According to ML-r²SCAN, Ca2Eu2InO (P21) has a plasma energy of 0.96 eV.
At the ML-r2SCAN+rVV10 level, the (001) surface of Sr2Pd(AsO4)2 (C2/m) shows an IP of 5.88 eV.
According to ML-HSE, amorphous Ge21Sb15Ga5Se59 (remark: a learned potential made the glass) has an estimated bandgap energy with band tails omitted of 2.07 eV.
According to ML-r²SCAN, triclinic H20C17N8O6 (P-1, triclinic) has a total (electronic + ionic) dielectric constant of 4.33.
According to ML-r2SCAN+rVV10, monoclinic CuHP2O6(31-1) (C2/c, monoclinic) has an IP of 5.91 eV.
According to ML-r2SCAN+U, MnSO3 (R-3) has a heat of formation of -1.67 eV atom⁻¹.
According to ML-r2SCAN+rVV10, a-TiZrBiOx (Ti:Zr:Bi = 63:27:10) (remark: a learned potential made the glass) has a mass per unit volume of 5.00 g/cc.
According to ML-r2SCAN+rVV10, a-AlTaTiOx (Al:Ta:Ti = 65:25:10) (remark: a learned potential made the glass) has a Young's modulus of 135 GPa.